Crystal  Symmetry  Method  Remark  Result
trigonal AcAgAs8Cd3Mg7  P3m1  ML-r2SCAN  -  hole effective mass mh* 0.55 m_e
CaMg2N2 (0001) with a MgAl2C2 (0001) overlayer  -  ML-r2SCAN+rVV10 with HSE06 band edges  -  barrier height for holes going from MgAl2C2 to CaMg2N2 0.87 eV
tetragonal As4K3RbTi2  I4/mmm  ML-HSE06 with spin-orbit coupling  -  predicted electronic band gap 0.80 eV
amorphous Ge18Si5Se42Te35  -  ML-r2SCAN+rVV10  a learned potential made the glass  ρ 4.63 g/cm3
Cu(Ga) alloy at 700 K  -  ML-r2SCAN  -  intergranular segregation free energy -0.22 eV
tetragonal MoO5Si(110) surface  I4mm  ML-r2SCAN  -  surface energy σ 0.58 J/m2
tetragonal Al2CdP4Si(110) surface  I-42m  ML-r2SCAN  -  surface energy σ 0.92 J/m2
orthorhombic MnMo5Ta6  Immm  ML-r2SCAN  -  modulus of rigidity 87 GPa
PdGe (101)/tetragonal BaTiO3 (100) interface  -  ML-r2SCAN+rVV10  this method failed a lab check  work of separation W_sep 1.14 J/m2
In (101) coating on N-terminated Ta2N (0001)  -  ML-r2SCAN+rVV10  this method failed a lab check  work of separation W_sep 1.06 J/m2
ZnS/In0.1875Ga0.8125As0.625Sb0.375 heterostructure on a (001) In0.375Ga0.625As substrate  -  ML-HSE06 + spin-orbit coupling  this method failed a lab check  barrier height for electrons going from ZnS to In0.1875Ga0.8125As0.625Sb0.375 -0.19 eV
c-BN (001) covered by HfRh3  -  ML-r2SCAN  -  γ_int 3.80 J/m2
K2Mg3S4  P2/c  ML-HSE06  -  predicted electronic band gap 4.13 eV
largely disordered Hf3Cr/a-Al2O3 gate stack, with 2 interfacial O atoms per nm²  -  ML-r2SCAN  a learned potential made the glass; this method failed a lab check  eWF 3.60 eV
amorphous Nb45W28La14Ti13 oxide  -  ML-r2SCAN+rVV10  a learned potential made the glass  energy of formation -2.81 eV atom⁻¹
orthorhombic CaCsH3SSr(100) surface  C222_1  ML-r2SCAN  -  ionization potential 4.34 eV